Approximate values from a learned model for possibly hypothetical materials (not calculations)

formula & space group & case & functional & remark & result \\
\hline
C2/m Ni3Sn4(001) on P4/nmm LaOCl(001) & - & - & ML-r2SCAN+rVV10 & this method failed a lab check & ideal work of separation (W$_{sep}$) 0.36 J m-2 \\
ISF$_{3}$ & P2$_{1}$2$_{1}$2$_{1}$ & (100)-oriented surface, from the bulk band edges & ML-r2SCAN+rVV10 & - & valence band maximum below the vacuum level 7.09 eV \\
amorphous gallium-tellurium (18 at.% Ga and 82 at.% Te) & - & - & ML-r2SCAN+rVV10 & a learned potential made the glass & density ρ 5.53 g cm⁻³ \\
Pd12Pt3In & P4/mmm & (001) surface & ML-DFT (r2SCAN) & - & surface energy σ 1.69 J m-2 \\
Lu$_{2}$C$_{2}$Te & I422 & - & ML-DFT (r2SCAN) & - & shear modulus G 46.0 GPa \\
RuSi$_{15}$B$_{8}$P$_{8}$ & C2 & (13$\bar{1}$)-oriented surface & ML-DFT (r2SCAN) & - & surface energy σ 1.67 J m-2 \\
In0.1875Ga0.8125N/Al0.625Ga0.375N on GaN(0001) & - & - & ML-HSE06 + SOC & this method failed a lab check & E$_{v}$(In$_{0.1875}$Ga$_{0.8125}$N) - E$_{v}$(Al$_{0.625}$Ga$_{0.375}$N) 0.61 eV \\
BeBa$_{3}$As$_{4}$ & P2$_{1}$/c & at 300 kelvin & ML-DFT (r2SCAN) & - & lattice contribution to thermal conductivity in the isotopically pure limit 1.54 W/(m K) \\
Ir & Fm-3m & dilute Fe solute & ML-DFT (r2SCAN) & - & enthalpy of solution from the pure element -0.38 eV \\
MoZr$_{3}$N$_{6}$ & Cmc2$_{1}$ & - & ML-DFT (r2SCAN) & - & isotopically pure average lattice thermal conductivity at 300 K (r2SCAN, BTE) 6.8 W/(m K) \\
InTlRb$_{2}$O$_{4}$ & I$\bar{4}$ & - & ML-HSE06+D3 & - & estimated bandgap energy 2.44 eV \\
Sr6PN2F3 & C2/m & - & ML-DFT (r2SCAN) & - & electron band mass 0.43 m_0 \\
ordered Mg$_{0.125}$Zn$_{0.875}$InAlO$_{4}$ & Fmm2 & - & ML-DFT (r2SCAN) & - & E$_{form}$ -2.32 eV atom⁻¹ \\
Sc$_{4}$Sr$_{3}$O$_{9}$ & R32 & (0001)-oriented surface & ML-r2SCAN+rVV10 & - & surface energy σ 1.56 J m-2 \\
K$_{2}$S$_{2}$ (dipotassium disulfide) & P$\bar{6}$2m & (11$\bar{2}$0)-oriented surface & ML-r2SCAN+rVV10 & - & surface energy σ 0.35 J m-2 \\
amorphous arsenic-tellurium (21 at.% As and 79 at.% Te) & - & - & ML-r2SCAN+rVV10 & a learned potential made the glass & E 18.8 GPa \\